1. In0.5625Ga0.4375As0.5P0.5/ZnSe on GaAs0.5P0.5(001): ML-HSE06 + SOC predicted Eg(second layer) 2.30 eV
2. GaAs0.625P0.125Sb0.25/In0.5Al0.0625Ga0.4375As interface, (001) orientation, at the in-plane lattice constant of InP: ML-HSE06 + SOC predicted Eg(second layer) 0.74 eV
3. GaAs1−xPx (x = 0.1875)/AlAs1−xPx (x = 0.3125) interface, (110) orientation, at the in-plane lattice constant of GaAs: ML-HSE06 + SOC predicted Eg(second layer) 1.99 eV
4. InxGa1−xAs (x = 0.3125)/In0.625Al0.375P0.5Sb0.5 interface, (001) orientation, at the in-plane lattice constant of InP: ML-HSE06 + SOC predicted Eg(second layer) 1.21 eV
5. ZnxCd1−xS (x = 0.5)/In0.5Al0.25Ga0.25As0.25P0.75 interface, (110) orientation, at the in-plane lattice constant of GaAs: ML-HSE06 + SOC predicted Eg(second layer) 1.89 eV
6. Si1−xGex (x = 0.75)/Zn0.625Mg0.375S0.6875Se0.3125 interface, (110) orientation, at the in-plane lattice constant of Ge: ML-HSE06 + SOC predicted Eg(second layer) 3.04 eV
7. Hg0.125Mg0.875S0.5625Te0.4375/InxAl1−xP (x = 0.9375) interface, (001) orientation, at the in-plane lattice constant of In0.9375Al0.0625As: ML-HSE06 + SOC predicted Eg(second layer) 1.14 eV
8. InP/In0.4375Al0.1875Ga0.375As on InP(001): ML-HSE06 + SOC predicted Eg(second layer) 0.93 eV
9. HgxMg1−xS (x = 0.5)/Zn0.375Cd0.625S0.4375Se0.5625 interface, (001) orientation, at the in-plane lattice constant of GaAs: ML-HSE06 + SOC predicted Eg(second layer) 1.87 eV
10. InSb/In0.6875Al0.3125As0.75Sb0.25 on In0.0125Al0.9875As(001): ML-HSE06 + SOC predicted Eg(second layer) 0.72 eV
11. GaAs/GaAs1−xSbx (x = 0.0625) interface, (001) orientation, at the in-plane lattice constant of GaAs: ML-HSE06 + SOC predicted Eg(second layer) 1.14 eV
12. Si0.59375Ge0.40625/GaAs on In0.125Al0.875As(110): ML-HSE06 + SOC predicted Eg(second layer) 1.08 eV
13. In0.6875Al0.0625Ga0.25As/GaSb interface, (110) orientation, at the in-plane lattice constant of InP: ML-HSE06 + SOC predicted Eg(second layer) 0.579 eV
14. Mg0.375Cd0.125Zn0.5O/CdxZn1−xO (x = 0.25) interface, (10−10) orientation, at the in-plane lattice constant of Cd0.25Zn0.75O: ML-HSE06 + SOC predicted Eg(second layer) 1.86 eV
15. In0.5Ga0.5As/Zn0.1875Mg0.8125Se on GaAs(001): ML-HSE06 + SOC predicted Eg(second layer) 3.05 eV
16. GaAs/AlAs0.8125Sb0.1875 on InP(001): ML-HSE06 + SOC predicted Eg(second layer) 1.51 eV
17. Al0.3125Ga0.6875Sb/InSb on GaP(001): ML-HSE06 + SOC predicted Eg(second layer) 0.077 eV
18. InxGa1−xAs (x = 0.4375)/InSb interface, (001) orientation, at the in-plane lattice constant of In0.375Al0.625As: ML-HSE06 + SOC predicted Eg(second layer) 0.107 eV
19. Ge1−xSnx (x = 0.09375)/Al0.25Ga0.75As0.4375P0.5625 interface, (001) orientation, at the in-plane lattice constant of GaAs: ML-HSE06 + SOC predicted Eg(second layer) 1.77 eV
20. GaAs/Ge1−xSnx (x = 0.09375) interface, (001) orientation, at the in-plane lattice constant of GaAs0.125P0.875: ML-HSE06 + SOC predicted Eg(second layer) 0.309 eV
21. Zn0.4375Cd0.5625Se0.625Te0.375/InSb on ZnTe(001): ML-HSE06 + SOC predicted Eg(second layer) 0.136 eV
22. Al0.1875Ga0.8125Sb/InP0.625Sb0.375 on GaSb(001): ML-HSE06 + SOC predicted Eg(second layer) 0.477 eV
23. Si0.71875Ge0.28125/Si0.125Ge0.875 on Si0.53125Ge0.46875(001): ML-HSE06 + SOC predicted Eg(second layer) 0.74 eV
24. AlxGa1−xN (x = 0.4375)/In0.125Al0.5625Ga0.3125N interface, (10−10) orientation, at the in-plane lattice constant of GaN: ML-HSE06 + SOC predicted Eg(second layer) 3.68 eV